Approximate values from a learned model for known or invented materials (not first-principles results)

Calculations on orthorhombic Gd3Mo3O14Rb [Pmma, no. 51] with ML-r2SCAN yield an elastic constant (C13) of 31 GPa.
With ML-r2SCAN+rVV10, we obtain for Sr3BiP4 [Immm] an elastic constant (C13) of 29 GPa.